Properties predicted by machine learning for materials that may not exist (not first-principles results):

[ML-G0W0 with spin-orbit coupling] rhombohedral ZnY₄S₃ in R-3m, no. 166: estimated band gap = 0.36 eV
[ML-r2SCAN+rVV10] rhombohedral InNb₆Zr in R-3m, no. 166: shear modulus = 40.3 GPa
[ML-r2SCAN+rVV10 with HSE06 band edges] Ti₃Al(20-21)/TiO₂(101) [P4₂/mnm] interface (remark: this method failed a lab check): electron barrier = 0.50 eV
[ML-r2SCAN meta-GGA] tetragonal Rh₂BaSi₂ in I4/mmm, no. 139, single Si ↔ Rh site swap, charge: 0: energy to exchange two nearby atoms = 4.06 eV